At the ML-r²SCAN level, Sr5Ca10Mo2Au3 (P21/m, no. 11) shows a Debye temperature from the first moment of the phonon density of states of 206 K.
At the ML-r²SCAN level, Ba2H3F (P-3m1, no. 164) shows a Debye temperature from the first moment of the phonon density of states of 825 K.
At the ML-r²SCAN+rVV10 level, AcYSeI2O (Cm, no. 8) shows a Debye temperature from the first moment of the phonon density of states of 289 K.
At the ML-r²SCAN+U level, SrV3Ga7 (Pnma) shows a Debye temperature from the first moment of the phonon density of states of 326 K.
According to ML-r²SCAN+U, Fe3YO6 (R-3, no. 148) has a Debye temperature from the first moment of the phonon density of states of 661 K.
According to ML-r²SCAN, Rb3As (P63/mmc, no. 194) has a Debye temperature from the first moment of the phonon density of states of 134 K.
At the ML-r²SCAN+rVV10 level, C6H6PbClO4 (Cmcm) shows a Debye temperature from the first moment of the phonon density of states of 1897 K.
At the ML-r²SCAN level, SrNi12Ag7F2 (P-1, no. 2) shows a Debye temperature from the first moment of the phonon density of states of 313 K.
At the ML-r²SCAN+U level, MnSn(MoO4)2 (P21/m, no. 11) shows a Debye temperature from the first moment of the phonon density of states of 714 K.
At the ML-r²SCAN level, K2Rb2NbNO2F10 (R-3m, no. 166) shows a Debye temperature from the first moment of the phonon density of states of 569 K.
At the ML-r²SCAN level, SrCoIn (I41/amd, no. 141) shows a Debye temperature from the first moment of the phonon density of states of 222 K.
According to ML-r²SCAN, Cu3PtSi4 (Cmcm, no. 63) has a Debye temperature from the first moment of the phonon density of states of 419 K.